Estimates, from a fitted model

For each compound: ML-estimated shear modulus [GPa]; ML-estimated Debye temperature [K]; ML-estimated volume per atom [Å³ per atom]; ML-estimated heat of formation [eV/atom]; ML-estimated bulk modulus [gigapascals]
WPt₈ = 83, 252, 14.98, -0.13, 282
Zr₀.₈₈Y₀.₁₂O₁.₉₇₁ = 81, 546, 11.71, -3.78, 180
Fe₀.₈₉Ni₀.₁₁ = 68, 422, 11.92, -0.01, 146
Nd₂La₂SrO₇ = 56, 381, 16.14, -3.62, 117
hexagonal V₂MgC (space group P6₃/mmc) = 88, 587, 12.77, -0.38, 145
Mg2Si0.11Ge0.33Sn0.55Bi0.01 = 37.8, 395, 23.9, -0.30, 47.5
Nb4Ru3S = 86, 330, 15.60, -0.46, 243
Fe0.02Zr0.98N0.935 = 155, 561, 12.01, -1.90, 232